Estimates for ideal, clean interfaces

[ML-estimated r2SCAN+rVV10] Ga(111) with a VTc(100) overlayer: interfacial work of separation = 4.24 J/m^2